Machine-learning estimates, not calculations

Task: estimate the estimated r2SCAN+rVV10 result for HfGeTe4(010) (Cmc21) on a ZnS(100) (F-43m) substrate.
Answer: work of separation 0.3 J/m²